Surrogate-model predictions for materials that may not exist (not calculations):

1. CaAlClF8 (space group C2/c): ML-r²SCAN hole mass 22.8 m_e